Estimates for ideal, clean interfaces

LaRu₂ (110) [Fd-3m]/Ti₂AlC (0001) [P6₃/mmc] junction | ML-estimated r²SCAN+rVV10 | interface separation energy 4.2 J m-2
Ti₃InN (100) [Pm-3m]/TbZn (111) [Pm-3m] junction | ML-estimated r²SCAN+rVV10 | interface separation energy 2.81 J m-2
NbRu (110) [P4/mmm]/CdSe (10-10) [P6₃mc] junction | ML-estimated r²SCAN+rVV10 (remark: this method failed a lab check: work of separation) | interface separation energy 1.92 J m-2
CuAu(101) on Ta2C(0001) (anti-CdI2 structure) | ML-estimated r²SCAN+rVV10 (remark: this method has passed no lab check, and failed one on pairs that react) | work of interfacial separation per unit area 4.09 J m-2
Sr (111) in contact with RuO₂ (101) (rutile structure) | ML-estimated r²SCAN+rVV10 (remark: this method has passed no lab check, and failed one on pairs that react) | work of interfacial separation per unit area 2.8 J m-2
Ti₅Si₃ (0001) [P6₃/mcm]/BeSe (111)A [F-43m] junction | ML-estimated r²SCAN+rVV10 (remark: this method failed a lab check: work of separation) | interface separation energy 2.39 J m-2
P6/mmm AlB2(10-11) on Im-3m Ta(100) | ML-estimated r²SCAN+rVV10 | interface separation energy 3.85 J m-2
Fd-3m NdPt2(100) on C2/c Cu6Sn5(001) | ML-estimated r²SCAN+rVV10 | interface separation energy 2.73 J m-2
Pd (111) [Fm-3m]/Si (100) [Fd-3m] junction | ML-estimated r²SCAN+rVV10 (remark: this method failed a lab check: work of separation) | interface separation energy 3.84 J m-2
Nb₅Te₄ (110) [I4/m]/ZrS (001) [P4/nmm] junction | ML-estimated r²SCAN+rVV10 | interface separation energy 0.52 J m-2
Ni₃Sn₄ (001) [C2/m]/Ca₄Sb₂O (001) [I4/mmm] junction | ML-estimated r²SCAN+rVV10 (remark: this method failed a lab check: work of separation) | interface separation energy 1.01 J m-2
Nb₃Pt (111) [Pm-3n]/Cu (111) [Fm-3m] junction | ML-estimated r²SCAN+rVV10 | interface separation energy 3.49 J m-2
Sr (10-10) [P6₃/mmc]/MgF₂ (110) [P4₂/mnm] junction | ML-estimated r²SCAN+rVV10 (remark: this method failed a lab check: work of separation) | interface separation energy 0.64 J m-2
Co (0001) [P6₃/mmc]/BP (111)B [F-43m] junction | ML-estimated r²SCAN+rVV10 (remark: this method failed a lab check: work of separation) | interface separation energy 2.77 J m-2
Er (0001) [P6₃/mmc]/LaPb₃ (111) [Pm-3m] junction | ML-estimated r²SCAN+rVV10 | interface separation energy 2.1 J m-2
Hf (0001) [P6₃/mmc]/Ag₂GeO₃ (010) [P2₁2₁2₁] junction | ML-estimated r²SCAN+rVV10 (remark: this method failed a lab check: work of separation) | interface separation energy 5.06 J m-2